# Properties predicted by machine learning for materials that may not exist

* Li4Th3TiSe8 (R3m): ML-LDA estimated electronic band gap 0.00 eV
* BGeS3 (P-43m): ML-r²SCAN estimated electronic band gap 0.04 eV
* Sr₂Cu₂BiAs₂Br₁₂F₈ (Cm): ML-r²SCAN estimated electronic band gap 0.61 eV
* Ti₄BPb₂ (I4/mcm): ML-r²SCAN estimated electronic band gap 0.00 eV
* W₂Re₂O₁₃ (C2): ML-r2SCAN+U estimated electronic band gap 2.94 eV
* Y₂Ge₆Se₉ (R3): ML-r2SCAN+rVV10 estimated electronic band gap 1.20 eV
* Zr₃GeN (Cmcm): ML-r²SCAN estimated electronic band gap 0.00 eV
* BaPbZr2O6 (R3): ML-r²SCAN estimated electronic band gap 3.85 eV